Q: What does ML-r²SCAN give for ZrO₂ with a crystalline Ta₃HfC₄ metal gate (remark: a learned potential made the glass)?
A: The W_sep (unrelaxed) is 2.16 J m⁻².

Q: What does ML-r2SCAN with hybrid band edges give for GaN covered by Y₀.₉Nb₀.₁Se₁.₆ (remark: a learned potential made the glass; this method failed a lab check)?
A: The conduction band offset (Y₀.₉Nb₀.₁Se₁.₆ minus GaN) is 0.85 eV.

Task: estimate the ML-r²SCAN result for amorphous hafnium silicon scandium oxynitride (Si/(Hf+Si+Sc) = 0.21, Sc/(Hf+Si+Sc) = 0.14, N/(N+O) = 0.43) (remark: a learned potential made the glass).
Answer: total dielectric constant (electronic + ionic) 19.7

Q: What does ML-r2SCAN with HSE06's shift give for a-Te₀.₃₅Se₀.₃₃Si₀.₃₂ (remark: a learned potential made the glass; this method failed a lab check)?
A: The estimated band gap energy by the Tauc method is 1.58 eV.

Q: What does ML-r²SCAN give for the Sb₃Al (110) surface (P4₂/n)?
A: The r²SCAN ΔE_ads(F) is -1.01 eV.

Task: estimate the ML-r²SCAN result for AgFe₅ (I-4m2).
Answer: estimated bandgap 0.00 eV

Task: estimate the ML-HSE result for Ba8Mn2V3Cl3O16 (Pbcm).
Answer: optical permittivity ε_opt 3.55

Task: estimate the ML-r²SCAN result for a neutral V(Se) center in Sc₂Se (P-6m2) (Se-rich conditions).
Answer: ΔE_f 4.39 eV

Q: What does an ML model of the study of adsorption in HSE06 (starting from r2SCAN's structures) give for the MoTiN (100) surface (P4/nmm)?
A: The oxygen adsorption energy calculated with the HSE06 hybrid functional is -2.08 eV.

Task: estimate the ML-r²SCAN result for the (100) surface of Ca2AuSi2 (Immm).
Answer: work function 3.01 eV

Task: estimate the ML-r²SCAN result for Pd₂B/Si (111).
Answer: interfacial energy γ -0.06 J m⁻²

Task: estimate the ML-r2SCAN+rVV10 result for amorphous Al59Ta41 oxide (remark: a learned potential made the glass).
Answer: Young's modulus 120 GPa

Task: estimate the ML-HSE result for AgV₆Zr₂Th₂LiO₂₄ (P-1).
Answer: optical permittivity ε_opt 3.94

Q: What does ML-r2SCAN+rVV10 give for TaPaLi₂Sr₂S₇ (Cmc2₁) (evaluated at temperature T = 300 K)?
A: The lattice contribution to thermal conductivity in the isotopically pure limit is 1.86 W/m-K.

Q: What does ML-r2SCAN+rVV10 give for ZnO (10−10) with a Pt₃Sn (111) overlayer (remark: this method failed a lab check)?
A: The ideal work of separation (W_sep) is 1.61 J m⁻².

Q: What does ML-r²SCAN give for TiZr₃Zn₄N₈ (P3m1)?
A: The formation energy per atom is -1.09 eV/atom.

Q: What does ML-r2SCAN+U give for Ga₂MnF₆ (Imma)?
A: The m_h* is 3.9 m_e.

Q: What does ML-r²SCAN give for Mg₂Er/InAs (001)?
A: The interfacial energy γ is -1.17 J m⁻².

Q: What does ML-r2SCAN+rVV10 give for RbAgIn2Br6 (R3)?
A: The estimated bandgap is 1.37 eV.

Q: What does ML-r2SCAN+rVV10 give for HfBa₂Te₄ (P2₁/m)?
A: The estimated bandgap is 1.79 eV.

Task: estimate the ML-r²SCAN result for the Al₆PtSi₂ (21-31) surface (P-62m).
Answer: γ_surf 0.99 J m⁻²

Q: What does ML-r2SCANh give for NbSnBaN₃ (C2)?
A: The total (electronic + ionic) dielectric constant is 17.3.

Q: What does ML-r²SCAN give for Ti₅Ge₃/β-Ga₂O₃ (010)?
A: The interfacial energy γ is -0.64 J m⁻².

Task: estimate the ML-r²SCAN result for Al₆CuPt₃ (R-3m).
Answer: estimated bandgap 0.00 eV

Q: What does ML-r²SCAN give for La2Zr2Cu2O (I4/mmm)?
A: The formation energy per atom is -0.93 eV/atom.

Q: What does ML-r2SCAN+U give for AuAgF₄ (Cmcm)?
A: The m_h* is 3.4 m_e.

Q: What does ML-r2SCAN+rVV10 give for amorphous aluminum silicon lead oxynitride (Si/(Al+Si+Pb) = 0.38, Pb/(Al+Si+Pb) = 0.14, N/(N+O) = 0.13) (remark: a learned potential made the glass)?
A: The Young's modulus is 99 GPa.

Q: What does ML-HSE give for K2Zn2W2O9 (P-3c1)?
A: The estimated bandgap is 4.77 eV.

Task: estimate the ML-r2SCAN with HSE06 band edges result for F on O's site in SrZr(AsO4)2 (C2/m) (remark: further charges may be stable).
Answer: (+/0) defect level above the top of the valence band 3.34 eV

Task: estimate the ML-r²SCAN result for BaP₃ (C2/m).
Answer: r2SCAN electronic dielectric constant 8.9

Task: estimate the ML-r²SCAN result for the BiPb₂S (001) surface (Pmma).
Answer: ΔE_CO* (r2SCAN) -0.12 eV

Task: estimate the ML model of a learned potential result for a-Si₀.₅₃Sc₀.₃₉Y₀.₀₈O₁.₇₇.
Answer: density 3.05 g/cm3